According to ML-HSE06 + spin-orbit coupling, AlAs/In0.5Ga0.5As0.3125P0.6875 on AlP0.6875Sb0.3125(001) (remark: this method failed a lab check) has a valence band offset Ev(AlAs) − Ev(In0.5Ga0.5As0.3125P0.6875) of -0.30 eV.

According to ML-HSE06 + spin-orbit coupling, Si0.0625Ge0.9375/ZnSe on GaAs(110) (remark: this method failed a lab check) has a valence band offset Ev(Si0.0625Ge0.9375) − Ev(ZnSe) of 1.56 eV.

According to ML-HSE06 + spin-orbit coupling, In0.25Ga0.75As0.0625P0.9375/Al0.75Ga0.25As0.9375Sb0.0625, pseudomorphic on Al0.375Ga0.625As(001) (remark: this method failed a lab check) has a valence band offset Ev(In0.25Ga0.75As0.0625P0.9375) − Ev(Al0.75Ga0.25As0.9375Sb0.0625) of -0.09 eV.

At the ML-HSE06 + spin-orbit coupling level, In0.0625Ga0.9375As/GaAs on AlP(110) (remark: this method failed a lab check) shows a valence band offset Ev(In0.0625Ga0.9375As) − Ev(GaAs) of 0.05 eV.

According to ML-HSE06 + spin-orbit coupling, AlAs0.3125Sb0.6875/In0.9375Ga0.0625As, pseudomorphic on InP(001) (remark: this method failed a lab check) has a valence band offset Ev(AlAs0.3125Sb0.6875) − Ev(In0.9375Ga0.0625As) of 0.08 eV.

At the ML-HSE06 + spin-orbit coupling level, Cd0.4375Mg0.5625S0.25Se0.75/In0.3125Al0.6875As0.875P0.125 on InP(001) (remark: this method failed a lab check) shows a valence band offset Ev(Cd0.4375Mg0.5625S0.25Se0.75) − Ev(In0.3125Al0.6875As0.875P0.125) of -1.19 eV.

According to ML-HSE06 + spin-orbit coupling, Zn0.1875Cd0.5625Mg0.25S0.9375Te0.0625/CdS, pseudomorphic on CdS0.125Se0.875(001) (remark: this method failed a lab check) has a valence band offset Ev(Zn0.1875Cd0.5625Mg0.25S0.9375Te0.0625) − Ev(CdS) of 0.21 eV.

According to ML-HSE06 + spin-orbit coupling, In0.375Ga0.625As/Hg0.375Cd0.625Se, pseudomorphic on AlSb(001) (remark: this method failed a lab check) has a valence band offset Ev(In0.375Ga0.625As) − Ev(Hg0.375Cd0.625Se) of 0.68 eV.